Machine-learning estimates, not calculations

m-ZrO2, 1NN complex of substitutional Ba on the Zr site with Cu at an interstitial site
functional: ML-estimated HSE06
binding energy (positive if they attract) (between neutral defects): 4.95 eV

4H-SiC, nearest-neighbour configuration of Li on the C sublattice and a vacant Si site
functional: ML-predicted HSE06
binding energy associated with Li_C(-1) + v_Si(-1) → Li_C–v_Si(-2): 3.64 eV

wurtzite ZnO, N_O-Sn_Zn pair
functional: ML-predicted HSE06
binding energy (positive if they attract) (N_O(-1) + Sn_Zn(+2) → N_O–Sn_Zn(+1)): 1.81 eV

bixbyite In2O3 (Ia-3), substitutional C on the O site directly beside the O_i defect
functional: ML-HSE06
Fermi-level-dependent binding energy at the host's own trapped hole's level: -0.45 eV

alpha-quartz SiO2 (P3221), Fe on Si's site next to interstitial O
functional: surrogate HSE06
pair binding energy at total charge +1: 1.45 eV

InGaZnO4 (P2/m), Ag on In's site next to Mg on Zn's site, an ordered alloy
functional: ML-HSE06
binding energy of the neutral pair: 0.06 eV

wurtzite AlN (P63mc), germanium in place of one aluminum atom paired with phosphorus in place of one aluminum atom
functional: ML-estimated HSE06
energy released by the reaction Ge_Al(+1) + P_Al(0) → Ge_Al–P_Al(+1): 0.38 eV

wurtzite GaN, nearest-neighbor pair of interstitial gallium and a Be_i interstitial
functional: ML-estimated HSE06
remark: shallow levels aren't counted
transition level above valence band (+2/+1): 2.59 eV

zinc-blende GaAs, nearest-neighbour pair of the Zn_Ga substitutional defect and one La atom in place of a host Ga atom
functional: estimated HSE06
remark: shallow levels aren't counted
0/-1 level relative to the VBM: 0.1 eV

HfSiO4 (I41/amd), first-neighbour pair formed by Re on the Hf sublattice and Ba at a site normally held by Si
functional: ML-estimated HSE06
binding energy (positive if they attract) (Ba_Si(-1) + Re_Hf(+2) → Ba_Si–Re_Hf(+1)): 2.13 eV

Hf0.5Zr0.5O2 in hafnia's polar orthorhombic form, with Hf and Zr in alternate (001) planes, Al on Hf's site next to Re on Hf's site
functional: surrogate HSE06
remark: shallow levels aren't counted
(+1/0) level measured from the valence band maximum: 2.95 eV

beta-Ga2O3, Fe on the Ga sublattice with Ti occupying one Ga site as its nearest neighbour
functional: surrogate HSE06
binding energy (positive if they attract) (Fe_Ga(-1) + Ti_Ga(0) → Fe_Ga–Ti_Ga(-1)): 0.04 eV

anatase TiO2, complex of an Y_Ti substitution and Zn at a Ti site
functional: ML-estimated HSE06
binding energy evaluated at the host's own trapped hole's level: 0.5 eV

α-Al2O3 (R-3c), Ga occupying one O site immediately neighbouring Fe occupying one Al site
functional: estimated HSE06
remark: shallow levels aren't counted
E(+4/+3) − E_VBM: 2.08 eV

C (Fd-3m), Nb on C's site next to interstitial Fe
functional: ML-estimated HSE06
binding energy, neutral complex from neutral partners: 2.26 eV

zinc-blende CdTe (F-43m), nearest-neighbour pair of the Cl_i defect and one Se atom in place of a host Te atom
functional: estimated HSE06
binding energy (positive if they attract) (Fermi level at the valence band's top): 0.27 eV

CaF2, Nb_i with charge +3, fluorite-type
functional: ML-estimated r2SCAN
migration barrier: 2.38 eV

monoclinic HfO2, Nb on Hf's site next to W on Hf's site
functional: estimated HSE06
remark: shallow levels aren't counted
location of ε(+3/+2) above the valence band edge: 2.67 eV

diamond-cubic Ge (Fd-3m), S on Ge's site next to interstitial Mn
functional: ML-estimated HSE06
remark: shallow levels aren't counted
transition level above valence band (+1/0): 0.72 eV

zinc-blende GaSb (F-43m), Be on Ga's site next to C on Sb's site
functional: estimated HSE06
E_B (neutral): -0.45 eV

zinc-blende InP, S on P's site next to interstitial Mn
functional: ML-estimated HSE06
binding energy (positive if they attract) (S_P(+1) + Mn_i(+1) → S_P–Mn_i(+2)): -0.34 eV

α-quartz GeO2, complex of Sn substituting for Ge and W replacing a Ge atom
functional: ML-predicted HSE06
binding energy for Sn_Ge(0) + W_Ge(0) → Sn_Ge–W_Ge(0): 0.15 eV

diamond cubic Si (Fd-3m), Na interstitial as a nearest neighbour of the Sb_Si substitutional defect
functional: ML-estimated HSE06
neutral-state association energy: -0.05 eV

BeO (P63mc), Ge interstitial with charge +2, wurtzite
functional: ML-predicted HSE06
kinetic barrier to long-range diffusion: 1.65 eV